At the ML-r2SCAN+U level, the (001) surface of SrZnFe(AsO4)2(O2) [P-1] shows an estimated gap at face of 0.86 eV.
At the ML-r2SCAN+U level, low-temperature tetragonal La2NiO4(001) shows an estimated gap at face of 2.54 eV.